Estimates, from a fitted model

ML-estimated volume per atom [Å³]:
MgFeH4O2F5 10.07
Cs2CuGe 39.8
trigonal EuNaS2O9 (#152) 12.80
GaH4Pt4N2Cl3 15.39
Ca6MnO5 16.36
triclinic Na19H15NO6Cu4 (#2) 14.21
AlH8AuC4Cl4 14.96
Na7NbN4 15.37
HoCdPd2 18.78
AsRhSe 17.35
MgCr1.64Rh0.36O4 10.36
YbGaB4 10.28
CuIrH6O6 8.55
Ca2AlO3F 11.88
Ga6H4Sb2Se4I5 27.4
Ba17Y16Zn8Pd4O57 14.64
Nd2SnO2S3 19.32
cubic K2PdBr6 30.0
Ba3Dy2Br2O5 21.0
Sc7Sn3 23.1
Cs2HgGe3S8 28.0
Ba2YbAsO6 14.27
LaNaP4O12 (P21/c) 13.15
La3SnBr3 33.7
tetragonal Mn2PdCd (#123) 16.46
Tb4TiCu2Sn9S27 22.3
SrMgPt 24.0
Ag2ZnGeS4 21.4
K4HfO4 19.85
AgB5H4O10 9.76
Li3H2OsN6 10.44
NdHBr2 24.2